# Output of a DFT surrogate for known or invented materials

Compound, Theory, Remark, Contact angle [°]
CoAl(110)/rock salt-structured KCl(001), ML-r²SCAN+rVV10, this method failed a lab check, 153
Os(0001)/Pd-terminated delafossite-structured PdCoO₂(0001), ML-r²SCAN+rVV10, this method failed a lab check, 64
Al(001)/pseudobrookite-structured Ta₃N₅(110), ML-r²SCAN+rVV10, this method failed a lab check, 77
Nb(110)/CrB-structured TaB(111), ML-r²SCAN+rVV10, this method failed a lab check, 19
Bi(0001)/MnP-structured PdSi(011), ML-r²SCAN+rVV10, this method failed a lab check, 0
Pd(001) on Sr-ended SrHfO3(101) (orthorhombic perovskite structure), ML-r²SCAN+rVV10, this method failed a lab check, 112
Co(0001)/Hf-terminated aluminium diboride-structured HfB₂(0001), ML-r²SCAN+rVV10, this method failed a lab check, 17
CuZn(110)/Ti-terminated 211 MAX-structured Ti₂AlN(0001), ML-r²SCAN+rVV10, this method failed a lab check, 0
Rh(001)/MnP-structured NiSi(011), ML-r²SCAN+rVV10, this method failed a lab check, 58
Au(001) on TeO2(101) (paratellurite structure), ML-r²SCAN+rVV10, this method failed a lab check, 127
Pt3Sn(111) on La2SiO5(−101) (X1 oxyorthosilicate structure), ML-r²SCAN+rVV10, this method failed a lab check, 114
Cu(001)/wolframite-structured ZnWO₄(010), ML-r²SCAN+rVV10, this method failed a lab check, 123
Al(111) on SnO2(101) (rutile structure), ML-r²SCAN+rVV10, this method failed a lab check, 2
Cd(0001)/rutile-structured IrO₂(110), ML-r²SCAN+rVV10, this method failed a lab check, 0
RuAl(110)/berlinite-structured GaPO₄(011̄2), ML-r²SCAN+rVV10, this method failed a lab check, 123
Rh(001) on RhSi(110) (FeSi structure), ML-r²SCAN+rVV10, this method failed a lab check, 65
Au(111)/Sr-terminated orthorhombic perovskite-structured SrHfO₃(101), ML-r²SCAN+rVV10, this method failed a lab check, 107
CuAu(101)/O-terminated delafossite-structured PdCoO₂(0001), ML-r²SCAN+rVV10, this method failed a lab check, 49
Fe(110)/YB-terminated aluminium diboride-structured YB₂(112̄1), ML-r²SCAN+rVV10, this method failed a lab check, 73
Cu3Au(111) on TiSi(001) (FeB structure), ML-r²SCAN+rVV10, this method failed a lab check, 42
Re(0001)/Sn-terminated orthorhombic perovskite-structured CaSnO₃(010), ML-r²SCAN+rVV10, this method failed a lab check, 103
Y(0001)/N-terminated TaN(0001) (tungsten carbide type), ML-r²SCAN+rVV10, this method failed a lab check, 0
TiN(001)/B-terminated aluminium diboride-structured HfB₂(0001), ML-r²SCAN+rVV10, this method failed a lab check, 42
Sb(0001)/wolframite-structured ZnWO₄(010), ML-r²SCAN+rVV10, this method failed a lab check, 82
Sn(100)/Ti-terminated 211 MAX-structured Ti₂SC(0001), ML-r²SCAN+rVV10, this method failed a lab check, 0
Rh(001)/rock salt-structured BaO(110), ML-r²SCAN+rVV10, this method failed a lab check, 119
Ca(111)/V-terminated cubic perovskite-structured SrVO₃(001), ML-r²SCAN+rVV10, this method failed a lab check, 0
Tl(0001)/rutile-structured MgF₂(100), ML-r²SCAN+rVV10, this method failed a lab check, 119
Rh(001) on Ga2O3(100) (β-gallia structure), ML-r²SCAN+rVV10, this method failed a lab check, 128
K(110)/rhombohedral oxyfluoride-structured YOF(0001), ML-r²SCAN+rVV10, this method failed a lab check, 56
Cu(001) on MgO(110) (rock salt structure), ML-r²SCAN+rVV10, this method failed a lab check, 97
Fe(110) on ZrO2(001) (baddeleyite structure), ML-r²SCAN+rVV10, this method failed a lab check, 109